Surrogate-model predictions

Calculations on the Fm-3m Ac(110)/P-6m2 InSe(0001) interface with ML-predicted r²SCAN+rVV10 (remark: this method failed a lab check: work of separation) yield an ideal work of separation (W_sep) of 1.9 J/m^2. Calculations on the R-3m PtCoO2(01-12)/P6/mmm LaGa2(10-12) interface with ML-predicted r²SCAN+rVV10 yield an ideal work of separation (W_sep) of 2.3 J/m^2. Calculations on the P4/mbm YB4(100)/R-3m Bi(0001) interface with ML-predicted r²SCAN+rVV10 yield an ideal work of separation (W_sep) of 1.1 J/m^2. Calculations on the Pm-3m TiRe(110)/P6_3/mcm Hf5Ge3(10-10) interface with ML-predicted r²SCAN+rVV10 yield an ideal work of separation (W_sep) of 5.1 J/m^2. Calculations on the P4/mmm FePd(101)/Pnma NiGe(101) interface with ML-predicted r²SCAN+rVV10 yield an ideal work of separation (W_sep) of 3.1 J/m^2. Calculations on the C2/m TaAs2(20-1)/R-3m BaTiF6(11-20) interface with ML-predicted r²SCAN+rVV10 (remark: this method failed a lab check: work of separation) yield an ideal work of separation (W_sep) of 0.3 J/m^2. Calculations on the F-43m CdSe(100)/I4/mmm Ba2ZrO4(001) interface with ML-predicted r²SCAN+rVV10 yield an ideal work of separation (W_sep) of 0.9 J/m^2. Calculations on Fm-3m Rh(100) on Fd-3m ZnAl2O4(100) with ML-predicted r²SCAN+rVV10 (remark: this method failed a lab check: work of separation) yield an ideal work of separation (W_sep) of 1.8 J/m^2. Calculations on the Pm-3m AuZn(110)/Pnnm OsAs2(010) interface with ML-predicted r²SCAN+rVV10 (remark: this method failed a lab check: work of separation) yield an ideal work of separation (W_sep) of 1.7 J/m^2. Calculations on the I4_1md NbAs(103)/Pnma TlF3(101) interface with ML-predicted r²SCAN+rVV10 (remark: this method failed a lab check: work of separation) yield an ideal work of separation (W_sep) of 2.3 J/m^2. Calculations on the F-43m TaRuSb(110)/Fm-3m HgF2(111) interface with ML-predicted r²SCAN+rVV10 yield an ideal work of separation (W_sep) of 2.8 J/m^2. With ML-predicted r²SCAN+rVV10, we obtain for Fm-3m Tl2PtCl6(100) on I4/mcm TlInTe2(110) an ideal work of separation (W_sep) of 0.3 J/m^2.